Estimates for ideal, clean interfaces

Q: What does ML-predicted r2SCAN+rVV10 give for TaN(10-10) (P-6m2) on top of orthorhombic BaZnF4(010) (remark: this method failed a lab check: work of separation)?
A: The work of separation is 0.55 J m-2.

Task: estimate the ML-predicted r2SCAN+rVV10 result for P6/mmm AlB2(10-12) on Pm-3m VIr3(100).
Answer: work of separation 4.85 J m-2